Crystal, Theory, Remark, Result
"AlBi3N4(010) [Cm] [wurtzite (11-20)]/tetragonal ZrO2(001) heterojunction, fit 2", ML-r2SCAN+rVV10 with HSE06 band edges, -, Ev(AlBi3N4) - Ev(ZrO2) 2.98 eV
P4/nmm BiOCl(001) on Pnma ScAlO3(110), ML-r2SCAN+rVV10 with HSE06 band edges, -, Ev(BiOCl) - Ev(ScAlO3) -0.90 eV
cubic CdTe(110)/cubic FeS2(100) heterojunction, ML-r2SCAN+rVV10 with HSE06 band edges, -, Ev(CdTe) - Ev(FeS2) 0.70 eV
hexagonal K3Sb(0001)/TiO2(110) [P4_2/mnm] heterojunction, ML-r2SCAN+rVV10 with HSE06 band edges, -, Ev(K3Sb) - Ev(TiO2) 2.81 eV
Fm-3m RbF(100) on Pnma Ca2SiO4(100), ML-r2SCAN+rVV10 with HSE06 band edges, -, Ev(RbF) - Ev(Ca2SiO4) -2.19 eV
cubic PbS(110)/orthorhombic Sb2Se3(100) heterojunction, ML-r2SCAN+rVV10 with HSE06 band edges, -, Ev(PbS) - Ev(Sb2Se3) 0.90 eV
cubic CdS(100)/hexagonal SrAs(10-10) heterojunction, ML-r2SCAN+rVV10 with HSE06 band edges, -, Ev(CdS) - Ev(SrAs) -1.63 eV
Fm-3m CaF2(111) on P-4m2 Si3Ge(112) [diamond structure (110)], ML-r2SCAN+rVV10 with HSE06 band edges, -, Ev(CaF2) - Ev(Si3Ge) -6.14 eV
trigonal Ge2As2Te5(0001)/perovskite GdScO3(001) heterojunction, ML-r2SCAN+rVV10 with HSE06 band edges, 4f levels left out, Ev(Ge2As2Te5) - Ev(GdScO3) 1.77 eV
rhombohedral RbYS2(10-14)/perovskite KMgH3(100) heterojunction, ML-r2SCAN+rVV10 with HSE06 band edges, -, Ev(RbYS2) - Ev(KMgH3) -0.17 eV
Pmc21 AlInN2(010) [wurtzite (10-10)] on P-3m1 MgBe2N2(0001), ML-r2SCAN+rVV10 with HSE06 band edges, -, Ev(AlInN2) - Ev(MgBe2N2) -0.47 eV
orthorhombic ScAlN2(110) [wurtzite (10-10)]/monoclinic ZnAs2(010) heterojunction, ML-r2SCAN+rVV10 with HSE06 band edges, -, Ev(ScAlN2) - Ev(ZnAs2) -1.91 eV